Surrogate-model predictions

AcH2(110)/ZnGa2O4(110)
functional: estimated r²SCAN+rVV10
remark: this method failed a lab check: work of separation
interfacial work of separation: 2.75 J m-2

Fm-3m Co2FeAl(100) on P63/mmc Nb2GaC(0001)
functional: estimated r²SCAN+rVV10
interfacial work of separation: 5.54 J m-2

AlTi4N3(0001)/6H SiC(0001)B
functional: estimated r²SCAN+rVV10
remark: this method failed a lab check: work of separation
interfacial work of separation: 6.18 J m-2

LaH2(111)/Ag2GeS3(100)
functional: estimated r²SCAN+rVV10
remark: this method failed a lab check: work of separation
interfacial work of separation: 1.93 J m-2

Pd13Te3(100)/Th(100)
functional: estimated r²SCAN+rVV10
interfacial work of separation: 4.15 J m-2

MgAl2Se4(0001)/TlInS2(0001)
functional: estimated r²SCAN+rVV10
interfacial work of separation: 0.18 J m-2

Pbam Ru5Si3(100) on P63/mmc Hf(0001)
functional: estimated r²SCAN+rVV10
interfacial work of separation: 5.19 J m-2

Fm-3m Cu(110) on Pm-3m FeNi3(100)
functional: estimated r²SCAN+rVV10
interfacial work of separation: 4.02 J m-2

TaP(001)/SrHg(100)
functional: estimated r²SCAN+rVV10
interfacial work of separation: 2.7 J m-2

P63/mmc Pt2B(0001) on Cmcm YSi(010)
functional: estimated r²SCAN+rVV10
interfacial work of separation: 3.23 J m-2

Ti2O(01-11)/SrCu2O2(100)
functional: estimated r²SCAN+rVV10
remark: this method failed a lab check: work of separation
interfacial work of separation: 1.85 J m-2

BaNb4O6(100)/cubic CdS(100)
functional: estimated r²SCAN+rVV10
remark: this method failed a lab check: work of separation
interfacial work of separation: 1.81 J m-2

Cu(100)/HfSi2(001)
functional: estimated r²SCAN+rVV10
interfacial work of separation: 2.99 J m-2

VB2(10-11)/TaB2(0001)
functional: estimated r²SCAN+rVV10
interfacial work of separation: 4.91 J m-2

Na(110)/Sc2Si2O7(110)
functional: estimated r²SCAN+rVV10
remark: this method failed a lab check: a work of adhesion's change between two substrates
interfacial work of separation: 0.53 J m-2

Fe(110)/RbLuO2(10-14)
functional: estimated r²SCAN+rVV10
remark: this method failed a lab check: work of separation
interfacial work of separation: 0.84 J m-2

rhombohedral LaAlO3(10-14)/NaMgF3(001)
functional: estimated r²SCAN+rVV10
interfacial work of separation: 2.38 J m-2

Im-3m K(111) on R-3m RbLaSe2(0001)
functional: estimated r²SCAN+rVV10
remark: this method failed a lab check: work of separation
interfacial work of separation: 0.49 J m-2

α-W(111)/Ba2Bi2O5(10-1)
functional: estimated r²SCAN+rVV10
remark: this method failed a lab check: work of separation
interfacial work of separation: 2.38 J m-2

R-3m Ti8C5(01-12) on Im-3m Li(110)
functional: estimated r²SCAN+rVV10
interfacial work of separation: 1.55 J m-2

W2C(010)/Ca2Si(001)
functional: estimated r²SCAN+rVV10
remark: this method failed a lab check: work of separation
interfacial work of separation: 2.6 J m-2

Ta(111)/Th2N2Te(101)
functional: estimated r²SCAN+rVV10
remark: this method failed a lab check: work of separation
interfacial work of separation: 2.02 J m-2

C2/c Ta6S(001) on C2/c NdNbO4(010)
functional: estimated r²SCAN+rVV10
remark: this method failed a lab check: work of separation
interfacial work of separation: 1.93 J m-2

I41md NbAs(101) on Pm-3m MgPd(110)
functional: estimated r²SCAN+rVV10
interfacial work of separation: 2.26 J m-2

PaIr3(100)/PtGe(001)
functional: estimated r²SCAN+rVV10
interfacial work of separation: 3.71 J m-2

cubic ZrO2(110)/BaI2(100)
functional: estimated r²SCAN+rVV10
interfacial work of separation: 0.43 J m-2

P42/mnm MoO2(100) on C2/m Nb6C5(021)
functional: estimated r²SCAN+rVV10
interfacial work of separation: 2.26 J m-2

P4/mmm FePt(001) on Pm-3m TlBr(110)
functional: estimated r²SCAN+rVV10
remark: this method failed a lab check: work of separation
interfacial work of separation: 1.24 J m-2

P63/mmc Ti2GaN(0001) on Pca21 HfO2(110)
functional: estimated r²SCAN+rVV10
remark: this method failed a lab check: work of separation
interfacial work of separation: 2.86 J m-2

Mo(110)/RhSi(001)
functional: estimated r²SCAN+rVV10
remark: this method has passed no lab check, and failed one on pairs that react
interfacial work of separation: 4.16 J m-2

ZrRu(110)/Ag2SO4(011)
functional: estimated r²SCAN+rVV10
remark: this method failed a lab check: work of separation
interfacial work of separation: 2.33 J m-2

MgAu(100)/Si(110)
functional: estimated r²SCAN+rVV10
remark: this method failed a lab check: work of separation
interfacial work of separation: 2.22 J m-2